ML estimates (not first-principles results)

Calculations on BaPdGe2 (P-4m2) with ML-r²SCAN+rVV10 yield a VLT (10 nm film) of 38.0 %.
Calculations on Ge₃Co₅ (P1̄, no. 2) with ML-r2SCAN yield a magnetic moment of 0.405 Bohr magnetons per atom.